Machine-learning estimates for materials that may not exist (not simulated directly).

ML-r2SCAN+rVV10 run on tetragonal Cs2Mg2SbP (P4mm) finished: hole mass (along c) = 9.8 m_e
ML-r2SCAN+U run on monoclinic Sr3Fe2HfO8 (C2/c) finished: hole mass (along c) = 3.2 m_e
ML-r2SCAN+rVV10 run on orthorhombic Rb3MoO(SH)S3 (Pmn21) finished: hole mass (along c) = 8.6 m_e
ML-r2SCAN run on CsYCr2O8 (P-3m1) finished: hole mass (along c) = 9.8 m_e
ML-r2SCAN+rVV10 run on MgPuBr6 (P-31m) finished: hole mass (along c) = 1.61 m_e
ML-r2SCAN run on Rb2YLuPt4S9 (Pm) finished: hole mass (along c) = 2.23 m_e
ML-r2SCAN run on triclinic C20H11ClN2O3 (P-1) finished: hole mass (along c) = 4.4 m_e
ML-r2SCAN+U run on orthorhombic Cs3Pa6Mn13Cl42 (Pbam) finished: hole mass (along c) = 23.1 m_e
ML-r2SCAN run on trigonal RaSr2MgGe2O8 (P-3m1) finished: hole mass (along c) = 2.90 m_e
ML-r2SCAN run on tetragonal K2SiH5F (I4mm) finished: hole mass (along c) = 2.35 m_e
ML-r2SCAN run on orthorhombic La2HfTe5 (Pnma) finished: hole mass (along c) = 0.49 m_e
ML-r2SCAN+U run on orthorhombic Sc2Pb2O7 (Pnnm) finished: hole mass (along c) = 3.2 m_e
ML-r2SCAN run on triclinic Cs3NaLi4Pd2Se2O12 (P-1) finished: hole mass (along c) = 12.5 m_e
ML-r2SCAN+U run on monoclinic Li4CaNi3F12 (P21) finished: hole mass (along c) = 15.6 m_e
ML-r2SCAN+rVV10 run on tetragonal trifluorophosphine oxide (P42/mnm) finished: hole mass (along c) = 6.7 m_e
ML-r2SCAN run on Cs7Ca2H11 (C2/m) finished: hole mass (along c) = 1.94 m_e